Machine-learning estimates for possibly hypothetical materials (not first-principles results):

Calculations on the GaAs0.0625Sb0.9375/Al0.6875Ga0.3125As0.4375Sb0.5625 interface (substrate: InP(001)) with ML-HSE06 + SOC (remark: this method failed a lab check) yield a VBO (GaAs0.0625Sb0.9375 relative to Al0.6875Ga0.3125As0.4375Sb0.5625) of 0.68 eV. With ML-r2SCAN, we obtain for the (10-16) surface plane of U2CsTeSe2 [P-3m1, No. 164] a surface energy σ of 0.42 J/m2. Calculations on CaNi2CrO6 (calcium nickel chromium oxide) [P1, No. 1] with ML-r²SCAN+U yield a predicted Eg of 0.39 eV. With ML-HSE06 + SOC, we obtain for the In0.8125Al0.1875As0.5625P0.4375/Si0.15625Ge0.84375 interface (substrate: Sn(110)) (remark: this method failed a lab check) a VBO (In0.8125Al0.1875As0.5625P0.4375 relative to Si0.15625Ge0.84375) of -0.81 eV. With ML-r²SCAN+rVV10, we obtain for Sn2LuCaBaSe [Pmmn, No. 59] an E_form of -1.27 eV/atom. With ML-RPBE, we obtain for the (11-1) surface plane of Pr5Zn12Ga8Ni5 intermetallic [Cm, No. 8] an E_ads(H) from RPBE of -0.40 eV. With ML-r²SCAN+rVV10, we obtain for HfSiS/1L WSSe (S side down) a work of separation without relaxation of 0.29 J/m2. With ML-r²SCAN with hybrid band edges, we obtain for the GaN/a-Y2Ti2O7 interface (remark: a learned potential made the glass; this method failed a lab check) a conduction-band offset ΔEc (barrier for electrons) of 1.05 eV. Calculations on In0.5Ga0.5As0.375P0.625/In0.625Ga0.375As on GaAs(001) with ML-HSE06 + SOC (remark: this method failed a lab check) yield a VBO (In0.5Ga0.5As0.375P0.625 relative to In0.625Ga0.375As) of -0.42 eV. Calculations on Y6Ge3BF2 [P63mc] with ML-r2SCAN yield a bulk modulus B0 of 77 GPa. With ML-r²SCAN with HSE06's shift, we obtain for amorphous 51.1ZrO2–40.2HfO2–8.7Ta2O5 (mol%) (remark: a learned potential made the glass; this method failed a lab check) a predicted optical band gap Eg from the Tauc plot of 4.96 eV. Calculations on the AlInAs2(100) (P-4m2) [zincblende (110)]/La2Hf2O7(110) (Fd-3m) interface with ML-r²SCAN+rVV10 with HSE06 band edges yield a VBO (AlInAs2 relative to La2Hf2O7) of 2.98 eV.